Machine-learning estimates, not calculations

## HoMg(100) (Pm-3m) on Fe4N(100) (Pm-3m)
estimated r2SCAN+rVV10 results
work of separation: 3.37 J m⁻²

## Ni3S2(10-11) (R32) on MgF2(110) (P42/mnm)
estimated r2SCAN+rVV10 results
remark: this method failed a lab check: work of separation
work of separation: 0.34 J m⁻²

## ZrRu(100) (Pm-3m) on Cr(110) (Im-3m)
estimated r2SCAN+rVV10 results
work of separation: 4.79 J m⁻²

## Rh(111) (Fm-3m) on Co2Si(100) (Pnma)
estimated r2SCAN+rVV10 results
work of separation: 4.66 J m⁻²